Learned estimates of DFT results for materials that may not exist (not calculations):

- BiPrO3 (R-3): ML-DFT-HSE06 ε_inf 4.56
- barium dicarbide (Cmcm): ML-DFT-r2SCAN ion-clamped dielectric constant (r²SCAN) 4.04
- PbBiSbO6 (P-31c): ML-DFT-r2SCAN ε_inf 5.68
- GeSbS (P-1): ML-r2SCAN and r2SCAN+rVV10 ε_inf 10.8